Output of a DFT surrogate (not first-principles results).

[ML-r2SCAN+rVV10] Fe3Te8 in R-3 (remark: probably metallic, and in good metals electrons carry most of the heat): minimal lattice thermal conductivity (k_min) = 0.498 W m-1 K-1
[ML-r2SCAN+rVV10] Sr3SbN in P6_3/mmc, No. 194, temperature: 300 K: κ_lat = 3.17 W m-1 K-1
[ML-HSE06 + SOC] HgZnSe (Hg content 56.25%)–HgMgS (Hg content 68.75%) heterointerface on GaP(001): estimated E_g(Hg0.6875Mg0.3125S) = 1.29 eV
[ML-r²SCAN] Ca2Y14Ag7SnPt8 in P2_1/m, No. 11: v_l = 3.71 km s⁻¹
[ML-r²SCAN] Ca2Ag3CoGe4 in P-4m2, No. 115: imaginary part of the interband dielectric function at 5 eV = 6.65
[ML-r2SCAN+U] Ca2MgTiO6 in R-3, No. 148, temperature: 300 K: κ_L,c = 2.93 W m-1 K-1
[ML-HSE] C7H12ClCuN5O6 in P-1, No. 2, N_{C} center (remark: further charges may be stable): donor level (+1/0) below E_c = 2.83 eV
[ML-r²SCAN] Sc2MgNiRh4 in R-3m: lowest plasma frequency ω_p = 3.55 eV
[ML-r2SCAN+U] Li2CoBO4 in C2/m, No. 12: density of states effective mass of holes = 8.2 m_0
[ML-r2SCAN+rVV10 shifted to the HSE06 gap] C12H8Br2CrN2 in C2/c: α at 589 nm (direct transitions only) = 0.0 per μm
[ML-r²SCAN] Sr3Ge6O9N4 in P3, No. 143: magnitude of the hydrostatic piezoelectric strain constant = 0.28 pC/N
[ML-r²SCAN] MoIr9Y2 in P4/mmm: net magnetization = 0.001 Bohr magnetons per atom